Neural-network predictions for real and hypothetical materials (not simulated directly)

compound  symmetry  method  normal-incidence reflectivity from ε_∞
CaMnO2  R-3m, no. 166  ML-HSE06  0.105
CaCrF4  I4/mcm, no. 140  ML-r2SCAN+U and HSE06  0.0422
Pb2Cu(OH)4I2  P4mm, no. 99  ML-HSE06  0.124
Cu3Ta2O8  P-1, no. 2  ML-r2SCAN and HSE06  0.123
SeTiS6  C2/m, no. 12  ML-r2SCAN and r2SCAN+rVV10  0.298
NaInP2Se6  Fdd2  ML-HSE06  0.156
YSb7O19  P321, no. 150  ML-r2SCAN  0.109
monoclinic K2SnBr6  -  ML-HSE06  0.082
Ba2Zn2GeAs2Rh2O16  P312  ML-HSE06  0.124
BaSrAs6O11  P-1, no. 2  ML-HSE06  0.087
DyTaO4  C2/c, no. 15  ML-HSE06  0.115
Ba2SrIn2O6  I4/mmm  ML-r2SCAN  0.115